Formula & Symmetry & Functional & Result \\
\hline
Zn$_{2}$SnS$_{2}$Cl$_{4}$ & P-4m2 & ML-r²SCAN+rVV10 shifted to the HSE06 gap & lowest photon energy with direct absorption coefficient α$_{dir}$ ≥ 10 μm⁻¹ 4.0 eV \\
C$_{17}$H$_{16}$FNb$_{2}$O$_{2}$P & P-1 & ML-r²SCAN+SOC & r2SCAN E$_{g}$ w/ SOC 2.7 eV \\
Pr$_{2}$ThTe$_{5}$ (praseodymium thorium telluride) & Pnma & ML-r²SCAN+SOC & spin-splitting parameter α of the valence band 0.000 eV Å \\
SrCuCo2F8 & Cmmm & ML-r²SCAN+U & m*$_{DOS}$ (electrons) 18 m_0 \\